The room-temperature ML-estimated band gap in AgHg3Mg2Cl3 is 2.53 eV.
The room-temperature ML-estimated band gap in B3P2RbS10 is 3.34 eV.
The room-temperature ML-estimated band gap in Rb3B6FO10 is 8.12 eV.
The room-temperature ML-estimated lattice thermal conductivity in CrPPd is 3.97 W/(m K).
The room-temperature ML-estimated modulus of compression in Y2As is 78 GPa.
The room-temperature ML-estimated thermal conductivity in Ho1.99Ni0.01O3 [Ia-3] is 11.3 W/(m K).
The room-temperature ML-estimated lattice thermal conductivity in AlCu3Ge [R-3] is 1.38 W/(m K).
The room-temperature ML-estimated enthalpy of formation from the elements in P6_3/mmc La2Pb is -0.52 eV/at..
The room-temperature ML-estimated C11 in SrH2O2 is 90 GPa.
The room-temperature ML-estimated characteristic Debye temperature in P4/nmm ZrP1.7S0.3 is 458 K.
The room-temperature ML-estimated c lattice parameter in WTa2Si2 (I4/mmm) is 0.3984 nm.
The room-temperature ML-estimated band gap in Cd0.9Zn0.1Te0.95S0.05 [F-43m] is 1.42 eV.